Task: estimate the ML-r²SCAN+rVV10 result for C6H8IN3O2 in No. 2.
Answer: effective mass (holes) 6 m_e

Task: estimate the ML-r2SCAN result for In4P2Se6·4H2O in No. 64.
Answer: effective mass (holes) 1.4 m_e

Task: estimate the ML-r²SCAN+rVV10 result for ZnInAsSe3 in Pmn21.
Answer: effective mass (holes) 0.8 m_e

Q: What does ML-r2SCAN give for Ba3RuO6 in No. 14?
A: The effective mass (holes) is 7 m_e.

Q: What does ML-r2SCAN give for BaThSe3 in No. 62?
A: The effective mass (holes) is 1.1 m_e.

Q: What does ML-r2SCAN give for CsH2BrF8 in C2/m?
A: The effective mass (holes) is 12 m_e.

Q: What does ML-r²SCAN+U give for Mg4V2O9 in No. 165?
A: The effective mass (holes) is 4 m_e.

Task: estimate the ML-r²SCAN+rVV10 result for C6H4I2MnN2 in No. 14.
Answer: effective mass (holes) 7 m_e

Task: estimate the ML-r2SCAN result for Ag2PuF6 in No. 162.
Answer: effective mass (holes) 8 m_e

Q: What does ML-r2SCAN give for Si16BC14N in P1?
A: The effective mass (holes) is 0.8 m_e.

Task: estimate the ML-r2SCAN result for Ra2PuO2(AsO4)2 in P-1.
Answer: effective mass (holes) 14 m_e

Task: estimate the ML-r²SCAN+U result for Ba2Mo3OF13 in No. 82.
Answer: effective mass (holes) 22 m_e